# Neural-network predictions (not first-principles results)

ML-r2SCAN meta-GGA run on Pt2IrGa2 (P4/mbm) finished: interband imaginary permittivity ε″ at 0.5 eV = 52
ML-r2SCAN meta-GGA run on PdNi3 (P63/mmc) finished: interband imaginary permittivity ε″ at 0.5 eV = 70
ML-r2SCAN meta-GGA run on RuBaGe3 (Pnma) finished: interband imaginary permittivity ε″ at 0.5 eV = 44.8
ML-r2SCAN meta-GGA run on Ag2Cu9Co4Y5Tb2 (Amm2) finished: interband imaginary permittivity ε″ at 0.5 eV = 81
ML-r2SCAN meta-GGA run on Hf2Ta4Mn3Ga6Ru (R3) finished: interband imaginary permittivity ε″ at 0.5 eV = 50
ML-r2SCAN meta-GGA run on Ta5Mo4Ga (P4/mmm) finished: interband imaginary permittivity ε″ at 0.5 eV = 81
ML-r2SCAN meta-GGA run on AuPdYSr (P4/mmm) finished: interband imaginary permittivity ε″ at 0.5 eV = 30.9
ML-r2SCAN meta-GGA run on Ti5YC3 (C2/m) finished: interband imaginary permittivity ε″ at 0.5 eV = 37.5
ML-r2SCAN meta-GGA run on InZrCo2 (P63/mmc) finished: interband imaginary permittivity ε″ at 0.5 eV = 42.8
ML-r2SCAN meta-GGA run on V4PtTi3 (R-3) finished: interband imaginary permittivity ε″ at 0.5 eV = 95
ML-r2SCAN meta-GGA run on Mg2V2TeIrO12 (P-31c) finished: interband imaginary permittivity ε″ at 0.5 eV = 3.40
ML-r2SCAN+rVV10 run on LiTh2S3 (P-3m1) finished: interband imaginary permittivity ε″ at 0.5 eV = 25.0
ML-r2SCAN meta-GGA run on Ba7Hf5Ni7Ge10Ru7 (Cm) finished: interband imaginary permittivity ε″ at 0.5 eV = 33.6
ML-r2SCAN meta-GGA run on PbNi2Si (Pbcm) finished: interband imaginary permittivity ε″ at 0.5 eV = 71
ML-r2SCAN meta-GGA run on ScV3GeN3 (I4/mmm) finished: interband imaginary permittivity ε″ at 0.5 eV = 47
ML-r2SCAN meta-GGA run on Ga2RuAuY (I-4m2) finished: interband imaginary permittivity ε″ at 0.5 eV = 49
ML-r2SCAN meta-GGA run on Au6AgSb2 (C2/m) finished: interband imaginary permittivity ε″ at 0.5 eV = 82
ML-r2SCAN meta-GGA run on CuTi6Te2 (P-62m) finished: interband imaginary permittivity ε″ at 0.5 eV = 58
ML-r2SCAN+rVV10 run on LaSnY4Se2 (P2/m) finished: interband imaginary permittivity ε″ at 0.5 eV = 27.1
ML-r2SCAN+rVV10 run on Si3GaBi (P21/m) finished: interband imaginary permittivity ε″ at 0.5 eV = 6.9
ML-r2SCAN meta-GGA run on Pd5Mg4Sc (P4/mmm) finished: interband imaginary permittivity ε″ at 0.5 eV = 83
ML-r2SCAN meta-GGA run on Ni4Fe6Mn3La12Te3 (P4mm) finished: interband imaginary permittivity ε″ at 0.5 eV = 47
ML-r2SCAN meta-GGA run on In7AgSr2 (P-4m2) finished: interband imaginary permittivity ε″ at 0.5 eV = 41.3
ML-r2SCAN meta-GGA run on CaBe2Ge2-type Ni2NdAs2 finished: interband imaginary permittivity ε″ at 0.5 eV = 63
ML-r2SCAN meta-GGA run on Fe5Al2GdSi5 (P2/m) finished: interband imaginary permittivity ε″ at 0.5 eV = 31.4
ML-r2SCAN meta-GGA run on Rh4NbAl3 (Pmmm) finished: interband imaginary permittivity ε″ at 0.5 eV = 50
ML-r2SCAN meta-GGA run on Ga2Al2Y (Fddd) finished: interband imaginary permittivity ε″ at 0.5 eV = 88
ML-r2SCAN meta-GGA run on Ti6MnAs2 (P-62m) finished: interband imaginary permittivity ε″ at 0.5 eV = 61
ML-r2SCAN meta-GGA run on TaHf2AlB8 (P6/mmm) finished: interband imaginary permittivity ε″ at 0.5 eV = 36.3
ML-r2SCAN meta-GGA run on TiIn3MoIr2O (P-1) finished: interband imaginary permittivity ε″ at 0.5 eV = 37.9
ML-r2SCAN meta-GGA run on AgPd6P (Fm-3m) finished: interband imaginary permittivity ε″ at 0.5 eV = 88
ML-r2SCAN meta-GGA run on Ca2La4Zn10Fe6Si4C3 (Immm) finished: interband imaginary permittivity ε″ at 0.5 eV = 52